Approximate values: calculated results with some random noise added.

Here the migration energy barrier along the [0 0 1] direction for Ar_i migration in zircon-type ZrSiO4 (net charge 0) (remark: In r2SCAN a form with the displaced host atom further from the guest, or the host further rearranged, lies up to 0.2 eV below the lowest compact form) is given by approximate r2SCAN as about 0.30 eV.
The approximate r2SCAN 3D migration barrier for C_i migration in bixbyite Y2O3 (net charge +4) is 2.37 eV.
Applied to the Si–Zr complex (Si_In–Zr_In) in c-In2O3, approximate r2SCAN gives the binding energy Eb (Si_In• + Zr_In• -> (Si_In–Zr_In)••, positive = bound) as -0.08 eV.
The approximate HSE06 number for the binding energy Eb (N_O′ + H_i• -> (N_O–H_i)×, positive = bound) of the N–H complex (N_O–H_i) in anatase (TiO2) is about 0.8 eV.
